Estimated by a model fitted to DFT

Ta2C(0001) (P-3m1)/Mo2GaC(0001) (P63/mmc) interface / ML-estimated r2SCAN+rVV10 / work of separation: 6.82 J/m²
Amm2 BaTiO3(100) on P-4m2 AlInAs2(001) [zincblende (100)] / ML-estimated r2SCAN+rVV10 / work of separation: 1.2 J/m²
Nb21S8(100) (I4/m)/BaPdS2(010) (Cmcm) interface / ML-estimated r2SCAN+rVV10 (remark: this method failed a lab check: work of separation) / work of separation: 1.92 J/m²
NbPd3(001) (I4/mmm)/CaHBr(001) (P4/nmm) interface / ML-estimated r2SCAN+rVV10 (remark: this method failed a lab check: work of separation) / work of separation: 0.79 J/m²
Ir(100) (Fm-3m)/ZnSiAs2(110) (I-42d) interface / ML-estimated r2SCAN+rVV10 (remark: this method failed a lab check: work of separation) / work of separation: 3.85 J/m²
BaCO3(101) (Pnma)/Si(100) (Fd-3m) interface / ML-estimated r2SCAN+rVV10 / work of separation: 0.85 J/m²
MgAu(110) (Pm-3m)/MgGeN2(010) (Pna21) interface / ML-estimated r2SCAN+rVV10 (remark: this method failed a lab check: work of separation) / work of separation: 1.85 J/m²
Al(110) (Fm-3m)/BaTiF6(10-10) (R-3m) interface / ML-estimated r2SCAN+rVV10 (remark: this method failed a lab check: work of separation) / work of separation: 0.48 J/m²
ZrGe2(010) (Cmcm)/Cu6Sn5(001) (C2/c) interface / ML-estimated r2SCAN+rVV10 / work of separation: 2.24 J/m²
Fm-3m LaS(100) on P6/mmm AlB2(10-12) / ML-estimated r2SCAN+rVV10 / work of separation: 1.9 J/m²
LaSn3(100) (Pm-3m)/Lu2Si2O7(010) (C2/m) interface / ML-estimated r2SCAN+rVV10 (remark: this method failed a lab check: work of separation) / work of separation: 1.15 J/m²
TaIr3(110) (Pm-3m)/Nb(110) (Im-3m) interface / ML-estimated r2SCAN+rVV10 / work of separation: 5.68 J/m²